Neural-network predictions for possibly hypothetical materials (not calculations):

Crystal  Space group  Method  Estimated VBM–CBM gap [eV]
MgBe2Te3  Cc, #9  ML-GW (G₀W₀@HSE06)  3.53
K2ThGaSbI10  P-1  ML-HSE06  2.53
H27C29Br2N3O7  C2/c, #15  ML-G0W0 with spin-orbit coupling  4.72
Ag2SnTeO6  Pnn2, #34  ML-HSE06  1.61
ordered Ba0.8Sr0.2S  R-3m, #166  ML-DD-r2SCANH with spin-orbit coupling  3.81
ScI3  C2/m  ML-HSE06  2.74
Si35N37  P3m1, #156  ML-HSE06  0.70
CuMg2ScS4  I-4  ML-DD-RSH-CAM with spin-orbit coupling  4.07
NaPSe2  C2/c, #15  ML-DD-RSH-CAM with spin-orbit coupling  2.47
YZr4N4  Aea2, #41  ML-HSE06  0.00
ordered Cs1.5Na1.5Sr2TaO6  F222, #22  ML-HSE06  4.72
Cu2HgRuSe4  P2/m, #10  ML-HSE06  0.00
ZnPdS2  I-42d, #122  ML-HSE06  0.00
Cr11FeSi24  C222, #21  ML-HSE06  0.79
Sn3VCl8  R-3m, #166  ML-HSE06  2.69
Ga2SnRuO7  P-1, #2  ML-HSE06  2.17
RbKMg2Sb2  P4mm  ML-HSE06  1.68
AcScWO6  P-31c  ML-HSE06  4.74
BeGa8Te4S9  I-4, #82  ML-GW (G₀W₀@r2SCAN)  3.19
Li2Fe4Co3SiO12  Pna21  ML-HSE06  2.48
CsTlSb2Se4  P-1, #2  ML-HSE06  1.79
ordered CdSe0.25S0.75  Pmn21, #31  ML-HSE06  2.04
Fr2KCdF6  Fm-3m, #225  ML-HSE06  0.00
Sc4AsS2  Pnma, #62  ML-HSE06  0.00